The ML-estimated transverse sound velocity v_T of Zn0.1Cd2.9P2 is 2.0 km/s.